Surrogate-model predictions

monoclinic hafnium zirconate (HfZrO4) (Pc), Hf_O–O_i pair, ordered arrangement of the alloy atoms by ML-hybrid DFT (HSE06) (remark: shallow levels aren't counted) -> (2+/4+) transition level above the valence band 2.74 eV
orthorhombic hafnium dioxide (HfO2) (Pca2_1), Nb_Hf–Va_Hf pair by surrogate hybrid DFT (HSE06) (remark: shallow levels aren't counted) -> (0/+) donor level above the valence band 1.42 eV
β-trisilicon tetranitride (P6_3/m), Nb_Si–H_i pair by surrogate hybrid DFT (HSE06) (remark: shallow levels aren't counted) -> (0/2+) transition level above the valence band 2.05 eV
diamond (carbon), Na_C–S_C pair by estimated hybrid DFT (HSE06) (remark: shallow levels aren't counted) -> (0/+) donor level above the valence band 2.04 eV
α-quartz silicon dioxide (P3_221), Fe_Si–O_i pair by ML-predicted hybrid DFT (HSE06) (remark: shallow levels aren't counted) -> (3−/2−) triple acceptor level above the valence band 5.51 eV
gallium(III) nitride (GaN), Re_Ga–C_i pair by ML-hybrid DFT (HSE06) (remark: shallow levels aren't counted) -> (+/2+) double donor level above the valence band 1.38 eV
monoclinic indium gallium zinc oxide (InGaZnO4) (P2/m), Te_O–Zn_Ga pair, ordered arrangement of the alloy atoms by estimated hybrid DFT (HSE06) (remark: shallow levels aren't counted) -> (+/3+) transition level above the valence band 1 eV
4H-carborundum, Au_Si–N_C pair by surrogate hybrid DFT (HSE06) (remark: shallow levels aren't counted) -> (2−/−) double acceptor level above the valence band 2.34 eV